amorphous Ge₃₅Si₈Te₅₇ (at.%) was studied in an ML model of a learned potential, where its density ρ equals 5.11 g/cm³.